- OsWB4 (P6/mmm): ML-r²SCAN plasma frequency 6.3 eV
- Al3Zn2 (Im-3m): ML-r²SCAN plasma frequency 9.6 eV
- monoclinic Bi5Rh2Mg4 (P2/m): ML-r²SCAN plasma frequency 4.8 eV
- tetragonal Pd6FeHf (P4/mmm): ML-r²SCAN plasma frequency 3.4 eV
- orthorhombic Ba6CuSi7Ag44 (Immm): ML-r²SCAN plasma frequency 3.4 eV
- Zr7Mn7Ge11 (Cmce): ML-r²SCAN plasma frequency 1.6 eV
- tetragonal TlAg7Se (P4/nmm): ML-r²SCAN+rVV10 plasma frequency 4.5 eV
- monoclinic SrLaP4Pt2Rh2 (Pm): ML-r²SCAN plasma frequency 3.3 eV
- La4RuAg (F-43m): ML-r²SCAN+rVV10 plasma frequency 1.5 eV
- monoclinic HfScMg2As4 (P2/m): ML-r²SCAN plasma frequency 3.3 eV
- rhombohedral IrSn4Ni3ReHf2Ca2 (R3m): ML-r²SCAN plasma frequency 2.0 eV
- tetragonal Ti6ScY2SbC4 (P4/mmm): ML-r²SCAN plasma frequency 2.5 eV